We used a machine-learned model to estimate what the named method would give for every value below; these are not calculations or measurements. Some random noise has been added.

For the film-substrate work of separation (including relaxation, with the impurity remaining on the surface where it is more stable) of Au(001) on Si-terminated CoSi(111) with a sheet density of 5.3e14 H atoms per cm² trapped beneath the film (remark: not checked against measurements), ML-estimated DFT-r2SCAN yields 1.7 J/m².
For an overlayer of Ag(001) on MgF2(110) with B at 0.58 monolayer coverage at the buried interface (remark: not checked against measurements), ML-estimated DFT-r2SCAN gives the interfacial work of separation as about 0.0 J/m².
ML-estimated DFT-r2SCAN predicts the relaxed separation work for Co(0001) on Ta3N5(011) with a sheet density of 5.3e14 C atoms per cm² between them (remark: not checked against measurements) to be 2.1 J/m².
The ML-estimated DFT-r2SCAN functional places the work of separation (relaxed, with the impurity staying on whichever surface gives the lower energy) for the Tl(0001)/rock salt-structured TaN(110) interface with F impurities at 2.4e14 cm⁻² (remark: not checked against measurements) at 0.8 J/m².
ML-estimated r2SCAN+rVV10 work of separation (relaxed separated slabs minus the joined interface, per unit area, with the impurity on its preferred side) for an overlayer of Cd(0001) on B-terminated Ta2B(001) with C impurities at 3.0e14 cm⁻² at the buried interface (remark: this method has passed no lab check, and failed one on pairs that react): 1.5 J/m².
If you need the work of separation after relaxation for the Ir(111)/Ti-terminated Ti5Si3(10-11) interface after the addition of 11.5 atoms of S per square nanometre (remark: not checked against measurements), ML-estimated DFT-r2SCAN gives about 0.90 J/m².
The entry for a film of Sn(100) on Ta-terminated TaB2(0001) with 3.0 atoms of F per square nanometre at the interface (remark: not checked against measurements) records the ML-estimated DFT-r2SCAN work of separation as about 1.8 J/m².
If ML-estimated r2SCAN+rVV10 is used for TiAl(101)/Al-terminated Ti2AlN(0001) with 11.2 atoms of Cl per square nanometre between film and substrate (remark: this method has passed no lab check, and failed one on pairs that react), the resulting work of adhesion (energy per area to part the interface into relaxed surfaces, leaving the impurity where the energy is lower) is 1.0 J/m².
The ML-estimated r2SCAN+rVV10 functional places the interfacial work of separation for a film of Cr(110) on α-cristobalite-structured SiO2(101) with 2/3 ML of F at the interface (remark: this method failed a lab check: a work of adhesion's change between two substrates) at about 0.44 J/m².
Here the relaxed work of separation (cost per unit area of detaching the film, with the impurity on the more favourable face) for Co(0001) bonded to quartz-structured SiO2(0001) with a sheet density of 4.9e14 F atoms per cm² in between (remark: not checked against measurements) is given by ML-estimated DFT-r2SCAN as 0.1 J/m².
Q: What is the ML-estimated r2SCAN+rVV10 relaxed separation work for a layer of Au(111) on a substrate of Ni2Si(210) with 4.8e14 O atoms per square centimetre sandwiched between them (remark: this method has passed no lab check, and failed one on pairs that react)? A: about 1.49 J/m².
Entry for the interface between Pd(111) and tetragonal zirconia-structured HfO2(101) containing O at 2.2 atoms per nm² (remark: not checked against measurements): ML-estimated DFT-r2SCAN separation energy per unit area (after relaxation, impurity kept on the side that minimizes the energy) = about 0.8 J/m².
Q: What is the ML-estimated DFT-r2SCAN relaxed film-substrate work of separation for an interface holding an amount of C equivalent to 1.21 ML between In(101) and β-gallia-structured Al2O3(100) (remark: not checked against measurements)? A: 0.02 J/m².
Here the relaxed interfacial work of separation for the Ca(001)/ScB2(10-11) interface with Ti impurities at 5.6e14 cm⁻² (remark: not checked against measurements) is given by ML-estimated DFT-r2SCAN as about 1.4 J/m².
As for Cu(001) bonded to CaF2(111) with Ti at an areal density of 9.2 nm^-2 in between (remark: not checked against measurements), the relaxed work of adhesion with ML-estimated DFT-r2SCAN comes out at 1.3 J/m².
Going by ML-estimated r2SCAN+rVV10, the work of separation (relaxed separated slabs minus the joined interface, per unit area, with the impurity on its preferred side) for Al(111) bonded to B-terminated ZrB2(0001) with 3/4 ML of Cl in between (remark: this method has passed no lab check, and failed one on pairs that react) should be 0.6 J/m².
The entry for a film of Ba(110) on TiC(110) with C impurities at 9.5e14 cm⁻² at the interface (remark: not checked against measurements) records the ML-estimated DFT-r2SCAN relaxed work of separation as about 1.70 J/m².
